Rough figures, taken from calculations and perturbed at random.

If approximate r2SCAN is used for Pb in place of Ge or Si at the interface of Si0.75Ge0.25 on Si(001) (1.69×10¹⁴ per cm²) (remark: the alloy is an ordered stand-in), the resulting shift in band alignment of Si0.75Ge0.25 with respect to silicon is about -0.02 eV.
In the approximate HSE06 description of a native O interstitial complexed with a native O interstitial in hafnium oxide (HfO2) (Pca21) (remark: O_i–O_i(-4) may not be converged), the metastable (3−/4−) CTL below the CBM is 3.69 eV.
If you need the energy of the lowest-lying structure found with net charge -2 and pair distance 3.82 Å, referenced to the closest pair for O-site N complexed with O-site N in rutile germanium dioxide, approximate r2SCAN gives 0.56 eV.
Here the impurity segregation energy (interface minus bulk Al0.5Ga0.5As) for the Al0.5Ga0.5As/GaAs(001) heterojunction with an interfacial F interstitial (0.78×10¹⁴ atoms/cm²) is given by approximate r2SCAN as -0.03 eV.
If you need the (0/−) CTL above the VBM for N-site O complexed with B-site C in h-boron nitride (P63/mmc), approximate PBE0 gives about 5.14 eV.
For substitutional Sc on the Al or Ga site at the AlAs/GaAs(001) heterointerface (1.56×10¹⁴ atoms/cm²), the approximate r2SCAN change in band lineup (AlAs minus GaAs) is 0.05 eV.
Next is a Σ5(210) grain boundary in Rh with S at interstitial site 1 and substitutional Si at the tight site, where approximate r²SCAN (Ansatz, on a learned potential's structure, mesh ang: 32) puts the energy of segregation per defect at -1.34 eV.
In the approximate r²SCAN+rVV10 with HSE06 band edges description of the ZrSeS/WTe2 vdW heterojunction (remark: unreliable, as it has next to no gap; this method failed a lab check: barrier for holes), the Ev(bottom layer) - Ev(top layer) is about 1.24 eV.
If approximate r2SCAN is used for a vacant O site complexed with O-site N in rutile germanium dioxide, the resulting energy of the lowest-lying structure found with net charge +1 and pair distance 4.41 Å, referenced to the closest pair is about 1.01 eV.
Density functional theory with approximate r2SCAN puts the energy of the lowest-lying structure found with net charge -3 and pair distance 4.52 Å, referenced to the closest pair for Zr-site Sc complexed with O-site C in monoclinic zirconia (P21/c) at about -0.42 eV.
